| formula | method | unrelaxed work of separation [J/m²] |
|---|---|---|
| 1L hafnium diselenide supported on nickel monoaluminide (110) | ML-r²SCAN+rVV10 | 0.50 |